| Compound | Space group | Functional | Transverse contraction ratio |
|---|---|---|---|
| tetragonal La₄Rh | I4/m | ML-r2SCAN | 0.294 |
| orthorhombic MgAuP | Pnma | ML-r2SCAN | 0.357 |
| tetragonal Ca₂NiWN | P4/mmm | ML-r2SCAN | 0.272 |
| tetragonal Sb₂AlGaS₄ | I4̄ | ML-r2SCAN | 0.345 |
| tetragonal EuAgSeF | P4/nmm | ML-r2SCAN | 0.305 |
| monoclinic Na₂Ge₃O₇ | P2₁/c | ML-r2SCAN | 0.268 |
| orthorhombic La₃AsO₇ | Cmcm | ML-r2SCAN | 0.290 |
| monoclinic Mg₃PdSi₃ | C2/m | ML-r2SCAN | 0.303 |
| Y4In2Te6Ir | Cmmm | ML-r2SCAN | 0.271 |
| trigonal Al₂SbP | P31c | ML-r2SCAN+rVV10 | 0.262 |
| ZrPt3 | Pm-3m | ML-r2SCAN | 0.303 |
| SbSn2Se4 | P4/nnc | ML-r2SCAN+rVV10 | 0.333 |
| NaZnF3 | Pm-3m | ML-r2SCAN | 0.324 |
| orthorhombic SrZn₁₅S₁₆ | Pmn2₁ | ML-r2SCAN+rVV10 | 0.317 |
| monoclinic Y₃Fe₂In₄ | C2/m | ML-r2SCAN | 0.265 |
| triclinic V₄Cr₂PS₁₁ | P1̄ | ML-r2SCAN | 0.229 |
| HfMnGa2 | Cmcm | ML-r2SCAN | 0.236 |
| rhombohedral LaZr₃F₁₅ | R3̄c | ML-r2SCAN+U | 0.306 |
| MgPa2O3 | Cc | ML-r2SCAN | 0.296 |
| rhombohedral Pr₃MnSc₃S₈ | R3̄m | ML-r2SCAN | 0.261 |
| tetragonal ZnPdCu₂ | P4/mmm | ML-r2SCAN | 0.325 |
| triclinic NaVO₃ | P1̄ | ML-r2SCAN | 0.291 |
| orthorhombic Ba₄LiGa₈Au₇ | Ibam | ML-r2SCAN+rVV10 | 0.356 |
| tetragonal V₅NbPd₄ | P4/mmm | ML-r2SCAN | 0.335 |